Machine-learning estimates, not calculations

| Formula | System | Method | Remark | Result |
|---|---|---|---|---|
| α-Al2O3 | Se_O-O_i complex | estimated HSE06 | - | binding energy (positive if they attract) (Se_O(0) + O_i(0) → Se_O–O_i(0)) 0.74 eV |
| β-Ga2O3 | interstitial Ga beside a Cu_i interstitial | ML-predicted HSE06 | shallow levels aren't counted | thermodynamic charge transition level (+5/+4) from the valence band 1.17 eV |